| formula | space group | theory | valence-band hole effective mass [m₀] |
|---|---|---|---|
| Ba2CuPaO6 | Fm-3m, cubic | ML-DFT (r2SCAN) | 1.27 |
| SrTaBeO2F5 | R3 | ML-DFT (r2SCAN) | 12.3 |
| PrAg3Te3 | R-3 | ML-DFT (r2SCAN) | 0.47 |
| MgV2TeO8 | P2, monoclinic | ML-r²SCAN+rVV10 | 3.5 |
| SrTa2O3(PO4)2 | R-3c, rhombohedral | ML-DFT (r2SCAN) | 3.4 |
| Li2V3Te4 | P1 | ML-DFT (r2SCAN) | 5.1 |
| La3RhO4Br4 | Pmm2, orthorhombic | ML-r²SCAN+rVV10 | 3.2 |
| Sr3LiV3H2O12 | P21/c, monoclinic | ML-DFT (r2SCAN) | 14.2 |
| C7H8SrN3O4 | P-1, triclinic | ML-r²SCAN+rVV10 | 12.6 |
| SrLaCuSe3 | Pnma, orthorhombic | ML-r²SCAN+rVV10 | 1.32 |
| MgF2 (magnesium difluoride) | P42/mnm, tetragonal | ML-r²SCAN+U | 4.2 |
| TaTiAgO6 | I-4, tetragonal | ML-DFT (r2SCAN) | 2.21 |